ZrRh3/Si(111), with interfacial In by ML-r2SCAN with HSE06 band edges (remark: this method failed a lab check) => Schottky barrier height for electrons 0.62 eV